Rough figures, taken from calculations and perturbed at random.

For reference, the approximate hybrid DFT (HSE06) association energy (EF = Ev + Eg/2, positive = bound) for an O-site vacancy neighboring Y incorporated on the Zr sublattice in zircon (ZrSiO₄) is 1.00 eV.
With approximate DFT (r2SCAN), the association energy (Zn_Al⁻¹ + V_Al⁻³ → (Zn_Al-V_Al)⁻⁴, positive = bound) for an Al-site vacancy neighboring Zn incorporated on the Al sublattice in alpha-aluminum(III) oxide (R3̄c) (remark: Zn_Al–v_Al(-4) may not be converged; Zn_Al–v_Al can rearrange into a lower defect; v_Al can rearrange into a lower defect) is about -0.90 eV.
This section concerns a H interstitial neighboring Sn incorporated on the Ga sublattice in indium gallium zinc oxide (P2/m, an ordered alloy), whose association energy (Sn_Ga⁺¹ + Hᵢ⁺¹ → (Sn_Ga-Hᵢ)⁺², positive = bound) in approximate PBE0 is -0.54 eV.
The approximate hybrid DFT (HSE06) functional places the association energy (n-type limit, EF = Ec, positive = bound) for a F interstitial neighboring C incorporated on the O sublattice in monoclinic zirconium(IV) oxide (P2₁/c) (remark: C_O–F_i can rearrange into a lower defect; F_i can rearrange into a lower defect) at -0.20 eV.
For Sn incorporated on the Hf sublattice neighboring In incorporated on the Hf sublattice in monoclinic hafnium(IV) oxide, we find the approximate PBE0 association energy (In_Hf⁻¹ + Sn_Hf⁰ → (In_Hf-Sn_Hf)⁻¹, positive = bound) to be 0.0 eV.
At the approximate hybrid DFT (HSE06) level, the association energy (Ca_Hf⁰ + Zr_Hf⁰ → (Ca_Hf-Zr_Hf)⁰, positive = bound) for Zr incorporated on the Hf sublattice neighboring Ca incorporated on the Hf sublattice in monoclinic hafnium(IV) oxide (P2₁/c) (remark: the host may rearrange around Ca_Hf–Zr_Hf(0); the host may rearrange around Ca_Hf(0)) is about 0.2 eV.
In the case of an O interstitial neighboring an O interstitial in beta-trisilicon tetranitride (remark: O_i–O_i(-4) may not be converged; O_i–O_i can rearrange into a lower defect; the host may rearrange around O_i(-2)), the association energy (Oᵢ⁻² + Oᵢ⁻² → (Oᵢ-Oᵢ)⁻⁴, positive = bound) from approximate PBE0 is -1.6 eV.
With approximate hybrid DFT (HSE06), the association energy (n-type limit, EF = Ec, positive = bound) for a Ge substitutional neighboring a B substitutional in diamond cubic elemental silicon is about 0.07 eV.
If you need the association energy (n-type limit, EF = Ec, positive = bound) for Ge incorporated on the Al sublattice neighboring Ge incorporated on the Al sublattice in 2H-aluminium nitride (remark: the host may rearrange around Ge_Al–Ge_Al(-2)), approximate hybrid DFT (HSE06) gives 0.31 eV.
If you need the association energy (Ca_Ga⁻¹ + P_N⁰ → (Ca_Ga-P_N)⁻¹, positive = bound) for P incorporated on the N sublattice neighboring Ca incorporated on the Ga sublattice in wurtzite gallium mononitride (P6₃mc) (remark: Ca_Ga–P_N can rearrange into a lower defect), approximate hybrid DFT (HSE06) gives -0.46 eV.
Approximate hybrid DFT (HSE06) predicts the association energy (p-type limit, EF = Ev, positive = bound) for Al on Ge's site next to B on Ge's site in diamond-cubic Ge (Fd-3m) to be about -0.43 eV.
We consider Y incorporated on the Zr sublattice neighboring W incorporated on the Hf sublattice in hafnium zirconate (Pc, an ordered alloy) (remark: some electrons of W_Hf–Y_Zr(-4) may be the host's own; some electrons of W_Hf(-3) may be the host's own), for which the approximate PBE0 association energy (W_Hf⁻³ + Y_Zr⁻¹ → (W_Hf-Y_Zr)⁻⁴, positive = bound) is -0.21 eV.
Note on an O-site vacancy neighboring Ta incorporated on the Hf sublattice in hafnium zirconate (Pc, an ordered alloy): association energy (Ta_Hf⁰ + V_O⁰ → (Ta_Hf-V_O)⁰, positive = bound) with approximate DFT (r2SCAN) is about 0.67 eV.
Approximate hybrid DFT (HSE06) puts the association energy (Sn_In⁺¹ + V_In⁰ → (Sn_In-V_In)⁺¹, positive = bound) for an In-site vacancy neighboring Sn incorporated on the In sublattice in ZB indium monophosphide (remark: Sn_In–v_In(+1) can rearrange into a lower defect; Sn_In–v_In can rearrange into a lower defect; v_In(0) can rearrange into a lower defect; the host may rearrange around v_In(0); v_In can rearrange into a lower defect) at about 0.0 eV.
Applied to Si on Sc's site next to a vacancy of Sc in cubic Sc2O3 (Ia-3), approximate PBE0 gives the association energy (Si_Sc⁺¹ + V_Sc⁻³ → (Si_Sc-V_Sc)⁻², positive = bound) as about 1.11 eV.
